# Properties predicted by machine learning

| Compound | Symmetry | Theory | Resistivity–mean free path product (ρλ) [×10⁻¹⁶ Ω m²] |
|---|---|---|---|
| AlSb₄Sc₅ | P4/mmm | ML-r2SCAN | 27.9 |